Machine-learning estimates, not calculations

ML-r²SCAN+rVV10 run on Ti2C (100) on top of InP (110) (remark: this method failed a lab check: work of separation) finished: work of separation = 2.3 J/m²
ML-r²SCAN+rVV10 run on Mo (110) on top of HfB2 (10-11) finished: work of separation = 4.9 J/m²
ML-r²SCAN+rVV10 run on CoPt (001) on top of Ti2AlN (10-10) finished: work of separation = 3.07 J/m²
ML-r²SCAN+rVV10 run on Ni (110) on top of TeO2 (100) (remark: this method failed a lab check: work of separation) finished: work of separation = 1.67 J/m²
ML-r²SCAN+rVV10 run on Mo3B2 (201) on top of TiRu (110) finished: work of separation = 5.36 J/m²
ML-r²SCAN+rVV10 run on I4/mcm Mo5Si3(110) on Fm-3m NaCl(110) (remark: this method failed a lab check: work of separation) finished: work of separation = 0.68 J/m²
ML-r²SCAN+rVV10 run on Ta2C (0001) on top of CoPt (101) finished: work of separation = 5.31 J/m²
ML-r²SCAN+rVV10 run on ZrRh3 (110) on top of CaAg (001) finished: work of separation = 3.04 J/m²
ML-r²SCAN+rVV10 run on Y (0001)/Nb2C (0001) (anti-CdI2 structure) (remark: this method has passed no lab check, and failed one on pairs that react) finished: work of separation = 3.43 J/m²
ML-r²SCAN+rVV10 run on In (101) on top of SrSnO3 (010) (remark: this method failed a lab check: work of separation) finished: work of separation = 1.24 J/m²
ML-r²SCAN+rVV10 run on V2AlC (10-10) on top of Zr2Si (101) finished: work of separation = 2.39 J/m²
ML-r²SCAN+rVV10 run on P-3m1 HfTe2(0001) on P63/mmc Pt2B(10-10) finished: work of separation = 0.88 J/m²
ML-r²SCAN+rVV10 run on Tm (0001) on top of Ho (0001) finished: work of separation = 2.53 J/m²
ML-r²SCAN+rVV10 run on TaN (11-20) (P-62m) on top of NiF2 (110) (remark: this method failed a lab check: work of separation) finished: work of separation = 0.58 J/m²
ML-r²SCAN+rVV10 run on Ba2ZrO4 (110) on top of As2S3 (010) finished: work of separation = 0.55 J/m²
ML-r²SCAN+rVV10 run on TiGa3 (112) on top of β-Co (110) finished: work of separation = 4.1 J/m²
ML-r²SCAN+rVV10 run on V (110) on top of NiSi2 (111) finished: work of separation = 3.92 J/m²
ML-r²SCAN+rVV10 run on CaMoO4 (001) on top of La2SiO5 (100) finished: work of separation = 0.8 J/m²
ML-r²SCAN+rVV10 run on V (110)/Li3PO4 (010) (lithiophosphate structure) (remark: this method failed a lab check: a work of adhesion's change between two substrates) finished: work of separation = 0.97 J/m²
ML-r²SCAN+rVV10 run on W2B (001) on top of TbMg (100) finished: work of separation = 4.13 J/m²
ML-r²SCAN+rVV10 run on MgAl2C2 (10-11) on top of ZnO (10-10) finished: work of separation = 1.84 J/m²
ML-r²SCAN+rVV10 run on V3Sb (100) on top of Bi12GeO20 (100) (remark: this method failed a lab check: work of separation) finished: work of separation = 2.65 J/m²
ML-r²SCAN+rVV10 run on NbO (100) on top of ZrSi (010) finished: work of separation = 3.6 J/m²
ML-r²SCAN+rVV10 run on NbB (010) on top of YMg (100) finished: work of separation = 2.79 J/m²
ML-r²SCAN+rVV10 run on V2AlC (10-10) on top of InTe (111) finished: work of separation = 1.07 J/m²
ML-r²SCAN+rVV10 run on Rh (111)/Nb-terminated NbB2 (0001) (aluminium diboride structure) (remark: this method has passed no lab check, and failed one on pairs that react) finished: work of separation = 6.22 J/m²
ML-r²SCAN+rVV10 run on Zr (10-10) on top of K2PdCl4 (111) (remark: this method failed a lab check: work of separation) finished: work of separation = 2.31 J/m²
ML-r²SCAN+rVV10 run on Cmcm Fe3Al2Si4(010) on Fm-3m SrCl2(110) (remark: this method failed a lab check: work of separation) finished: work of separation = 0.7 J/m²
ML-r²SCAN+rVV10 run on CuSe2 (010) on top of TiS2 (0001) (remark: this method failed a lab check: work of separation) finished: work of separation = 0.32 J/m²
ML-r²SCAN+rVV10 run on TaSi2 (10-11) on top of AlF3 (01-12) (remark: this method failed a lab check: work of separation) finished: work of separation = 0.52 J/m²
ML-r²SCAN+rVV10 run on Fm-3m Co2FeAl(110) on I4/mmm TiAl3(001) finished: work of separation = 3.82 J/m²
ML-r²SCAN+rVV10 run on LiNbO2 (0001) on top of Si2N2O (010) finished: work of separation = 1.14 J/m²